Estimates, from a fitted model

# ML-estimated E_g^dir [eV]; ML-estimated point of fusion [K]; ML-estimated Debye temperature Θ_D [K]; ML-estimated Young modulus [GPa]
Si0.99Pb0.01: 1.80 1504 588 146
(CH3NH3)3Bi2Br9: 3.11 506 169 16.3
GeS<sub>0.11</sub>Se<sub>0.89</sub>: 1.25 848 226 47.6
FeSn<sub>2</sub>Se<sub>5</sub>: 0.93 1006 191 41.8
(CH<sub>3</sub>NH<sub>3</sub>)<sub>3</sub>Sb<sub>2</sub>S<sub>9</sub>: 2.87 481 222 15.9
Ga<sub>0.6</sub>B<sub>0.4</sub>N (P6<sub>3</sub>mc, No. 186): 5.01 1784 756 331
Cr5K2O16: 2.40 621 252 26.4
Sr<sub>3</sub>Ag<sub>2</sub>Sn<sub>2</sub>Se<sub>8</sub>: 1.81 1181 197 49.9
Y<sub>5</sub>Ga<sub>3</sub>N<sub>2</sub>O<sub>17</sub>: 4.73 1579 476 150
GaH<sub>3</sub>NBr<sub>3</sub>: 4.97 467 170 16.9
Li<sub>2</sub>Ce<sub>9</sub>Nb<sub>3</sub>Bi<sub>2</sub>O<sub>25</sub>: 2.21 1968 377 145
HgTeS<sub>3</sub>: 2.03 717 164 34.3
erbium orthoaluminate: 7.85 2190 598 304
Na<sub>2</sub>SnS<sub>3</sub> (Cmc2<sub>1</sub>, No. 36): 3.27 930 227 28.3
NbAg<sub>3</sub>S<sub>4</sub>: 2.91 1146 182 30.5